Values estimated by a neural network (not calculations):

We ran ML-r2SCAN shifted to the HSE06 gap+SOC on BiHgF₅ (C2/c) and found that its optical constant n at 589 nm is 1.78.
When SrCo(SO₄)₂ (R3̄) is calculated with ML-r2SCAN+U shifted to the HSE06 gap, the optical constant n at 589 nm is 1.70.
We ran ML-r2SCAN+rVV10 shifted to the HSE06 gap on Rb₆Mn₂At₁₂PtCl₄ (P4/nmm) and found that its optical constant n at 589 nm is 2.10.
When Tl₂ThGeTe₄ (P2/m) is calculated with ML-r2SCAN+rVV10 shifted to the HSE06 gap, the optical constant n at 589 nm is 4.77.
When HfZrAg₄Se₆ (I4̄2m) is calculated with ML-r2SCAN shifted to the HSE06 gap, the optical constant n at 589 nm is 2.82.
When Ge₃TeRu₂S₆ (P321) is calculated with ML-r2SCAN shifted to the HSE06 gap, the optical constant n at 589 nm is 4.23.
When Ca₆N₂S₃ (C2/c) is calculated with ML-r2SCAN+rVV10 shifted to the HSE06 gap, the optical constant n at 589 nm is 2.35.
We ran ML-r2SCAN+U shifted to the HSE06 gap on Fr₂InWF₆ (Fm3̄m) and found that its optical constant n at 589 nm is 1.80.